ML-r2SCAN+rVV10 with HSE06 band edges predicts that Fm-3m Na2Se(111) on I4/mmm BaO2(110) has a valence band lineup (Na2Se measured from BaO2) of 0.7 eV.
ML-r²SCAN predicts that Li60Ta11VO60 (C2/m) has an effective mass of electrons of 12 m0.
ML-r2SCAN+U predicts that Na6Ti5Cl6F12 (P63/mmc) (at 300 kelvin) has an isotopically pure lattice thermal conductivity of 1.4 W/m·K.
ML-r²SCAN predicts that LiGaGeSiN4 (Pc) has an electronic contribution to the dielectric constant of 4.6.
ML-r2SCAN with hybrid band edges, after melting in r2SCAN predicts that Ho2O3 on a WS2 monolayer substrate (remark: this method failed a lab check; 4f levels left out) has a conduction-edge offset (barrier for electrons) of 2.9 eV.
ML-r²SCAN predicts that a single Zr ↔ O site swap in Zr7TcO16 (P1) (charge: 0) has a formation energy of a close antisite pair of 10.0 eV.
ML-HSE06 + spin-orbit coupling predicts that GaSb/Zn0.9375Mg0.0625Se0.1875Te0.8125 on InP(110) (remark: this method failed a lab check) has a conduction band lineup (Zn0.9375Mg0.0625Se0.1875Te0.8125 measured from GaSb) of 0.4 eV.
ML-HSE06 with spin-orbit coupling gives Y2WO6 (Aea2) a predicted electronic band gap of 4.3 eV.